Surrogate-model predictions

crystal	theory	remark	work of separation [J/m²]
cubic CoSi(100)/cubic AgCl(100) stack	surrogate r2SCAN+rVV10	this method failed a lab check: work of separation	1.2
tetragonal TlAlF4(001)/cubic CaTe(100) stack	surrogate r2SCAN+rVV10	-	0.2
tetragonal InGaSb2(100) [zincblende (110)]/InSe(0001) [P63/mmc] stack	surrogate r2SCAN+rVV10	-	0.2
β-Mo2N(001)/hexagonal Ho(0001) stack	surrogate r2SCAN+rVV10	-	3.5
WC-type MoP(10-10)/fcc Pt(100) stack	surrogate r2SCAN+rVV10	-	4.3
monoclinic Bi2O3(10-1)/orthorhombic SiS2(010) stack	surrogate r2SCAN+rVV10	-	0.2
hexagonal NiAs(10-10)/tetragonal Ti5Se4(110) stack	surrogate r2SCAN+rVV10	-	0.9
B27-TiB(001)/tetragonal Ti5Te4(100) stack	surrogate r2SCAN+rVV10	-	1.8
rhombohedral RbLuS2(10-14)/cubic Rb2Se(110) stack	surrogate r2SCAN+rVV10	-	0.4
fcc Pd(100)/monoclinic Sr2Ru3O10(10-1) stack	surrogate r2SCAN+rVV10	-	2.2
Immm V3B4(001) on Pm-3m MgAu(100)	surrogate r2SCAN+rVV10	-	3.1
Pnma TiB(001) on Fm-3m Pb(111)	surrogate r2SCAN+rVV10	-	2.3
orthorhombic ZrGe2(021)/rhombohedral CuAlO2(01-12) stack	surrogate r2SCAN+rVV10	this method failed a lab check: work of separation	0.7
cubic CoAl(110)/cubic AgCl(100) stack	surrogate r2SCAN+rVV10	this method failed a lab check: work of separation	1.3
cubic Laves phase YPt2(111)/tetragonal Sr3SiO5(110) stack	surrogate r2SCAN+rVV10	this method failed a lab check: work of separation	2
monoclinic Ir4Si5(001)/cubic ZnSe(100) stack	surrogate r2SCAN+rVV10	this method failed a lab check: work of separation	1.4
rhombohedral Bi(01-12)/face-centered cubic Ag(110) stack	surrogate r2SCAN+rVV10	-	1.3
Fm-3m ZrN(100) on Fm-3m Ni(100)	surrogate r2SCAN+rVV10	-	3
body-centered tetragonal In(110)/cubic BAs(100) stack	surrogate r2SCAN+rVV10	this method failed a lab check: work of separation	1.9
cubic PbS(110)/cubic MgAl2O4(110) stack	surrogate r2SCAN+rVV10	-	0.9
β′-TaRu(101)/monoclinic La2Si2O7(011) stack	surrogate r2SCAN+rVV10	this method failed a lab check: work of separation	1.5
cubic ScSe(100)/hexagonal ScB2(0001) stack	surrogate r2SCAN+rVV10	-	3.3
P-4m2 InGaAs2(112) [zincblende (110)] on F-43m AlAs(110)	surrogate r2SCAN+rVV10	-	1.7
orthorhombic AuSn4(110)/tetragonal Rb2HgO2(001) stack	surrogate r2SCAN+rVV10	this method failed a lab check: work of separation	0.3